crystal & symmetry & method & estimated smallest valence-to-conduction band separation at the same k-point [eV] \\
\hline
Ge$_{14}$H$_{28}$CoN$_{2}$O$_{16}$P$_{4}$ & P-1 & ML-HSE06 hybrid DFT & 3.89 \\